Surrogate-model predictions

estimated r2SCAN+rVV10 gives Ru<sub>2</sub>B<sub>3</sub>(10-12)/InVO<sub>4</sub>(010) (remark: this method failed a lab check: work of separation) an ideal work of separation (W<sub>sep</sub>) of 1.77 J/m2.